Values estimated by a neural network for possibly hypothetical materials

When B<sub>14</sub>Be<sub>3</sub>La<sub>6</sub>Re<sub>2</sub>Si<sub>15</sub>W<sub>2</sub> in P-4m2, #115 is calculated with ML-r²SCAN, the plasma frequency ω<sub>p</sub> is 2.2 eV. When BiScZr<sub>2</sub> in I-4, #82 is calculated with ML-r²SCAN, the bulk modulus B is 83 GPa.